Machine-learning estimates for possibly hypothetical materials:

Formula	Space group	Functional	Remark	Result
β-(Al₀.₃₇₅Ga₀.₆₂₅)₂O₃/β-(Al₀.₇₅In₀.₂₅)₂O₃ heterojunction on β-Al₀.₂₅In₀.₂₅Ga₁.₅O₃(010)	-	an ML model of a dielectric-dependent hybrid + spin-orbit coupling	this method failed a lab check	valence band discontinuity ΔE_v (positive if higher in β-Al₀.₇₅Ga₁.₂₅O₃) 0.28 eV
TaPt₃/GaP(100) Schottky contact	-	ML-r2SCAN with HSE06 band edges	this method failed a lab check	Schottky barrier to the conduction band 1.17 eV
Ag2Ca6Mg3ZrS12	C2	ML-DFT-r2SCAN	-	electronic contribution to the dielectric constant from r2SCAN 5.66
SiO₂(0001) (quartz structure) covered by V(110)	-	ML-r2SCAN+rVV10 with HSE06 band edges	-	Schottky barrier to the conduction band 2.17 eV